{"compound": "monoclinic Sc2YNdO6", "space_group": "#6", "method": "ML-r2SCAN", "static dielectric constant ε0": 26}
{"compound": "ScRe2 on top of AlN (000-1)", "method": "ML-r2SCAN", "specific interfacial energy [J/m²]": 1.8}
{"compound": "tetragonal Ca4As2O (101)/cubic Ge (111) junction", "method": "ML-r2SCAN+rVV10", "remark": "this method failed a lab check", "interface separation energy [J/m²]": 1.3}
{"compound": "Fm-3m Cs2TeBr6(111) on R-3c NdAlO3(10-14)", "method": "ML-r2SCAN+rVV10 with HSE06 band edges", "remark": "4f levels left out", "valence band offset of Cs2TeBr6 with respect to NdAlO3 [eV]": 0.5}